| compound | symmetry | theory | remark | result |
|---|---|---|---|---|
| ScMn$_{4}$B$_{4}$(100) surface | P4$_{2}$/n, no. 86 | ML-r2SCAN | - | surface formation energy 2.48 J m-2 |
| Sr$_{3}$TiN(111) surface | Pm$\bar{3}$m, no. 221 | ML-r2SCAN+rVV10 | - | work function 3.08 eV |
| Sc$_{7}$Nb$_{7}$Ga$_{14}$Ge | P$\bar{1}$, no. 2 | ML-r2SCAN+rVV10 | - | bulk modulus 124 GPa |
| monolayer SnO in contact with Zn(0001) | - | ML-r2SCAN+rVV10 with HSE06 band edges | this method failed a lab check | φ$_{Bn}$ 1.63 eV |